Neural-network predictions for known or invented materials (not calculations):

## monoclinic CaYCo (P2$_1$/m)
ML-r²SCAN results
interband contribution to ε$_2$ at 1.25 eV: 22.7

## tetragonal Ni$_5$GeSi (P4/mmm)
ML-r²SCAN results
ρλ: 28.0 ×10⁻¹⁶ Ω m²

## tetragonal Mn$_6$AsTe$_2$ (I4mm)
ML-r²SCAN results
interband contribution to ε$_2$ at 0.5 eV: 23.9

## hexagonal Ce$_3$NiPt$_2$Sn$_3$ (P$\bar{6}$2m)
ML-r²SCAN results
interband contribution to ε$_2$ at 5 eV: 9.6

## rhombohedral Au$_2$InO$_2$ (R$\bar{3}$m)
ML-r2SCAN+rVV10 results
ρλ: 21.7 ×10⁻¹⁶ Ω m²

## tetragonal MgIn$_4$Sn$_4$ (I4/mmm)
ML-r²SCAN results
interband contribution to ε$_2$ at 3 eV: 6.73

## tetragonal SrIrO$_3$ (I4/mcm)
ML-r²SCAN results
luminous transmittance of a 10 nm thick film: 62.3 %

## orthorhombic CuAsO$_4$ (Imma)
ML-GW (G0W0@r2SCAN) results
estimated direct band gap with SOC: 2.09 eV